Estimated by a model fitted to DFT

Fm-3m TbAs(100) covered by Im-3m Ir3Ge7(100)
functional: ML-predicted r²SCAN+rVV10
work of separation: 1.33 J m⁻²

Im-3m V(100) covered by Pmmn Cu3Sn(100)
functional: ML-predicted r²SCAN+rVV10
work of separation: 3.2 J m⁻²

Fm-3m NdSb(100) on P42/nmc HfO2(001)
functional: ML-predicted r²SCAN+rVV10
remark: this method failed a lab check: work of separation
work of separation: 0.87 J m⁻²

P6/mmm YB2(11-20) covered by P4_132 Mo3Al2C(110)
functional: ML-predicted r²SCAN+rVV10
work of separation: 3.75 J m⁻²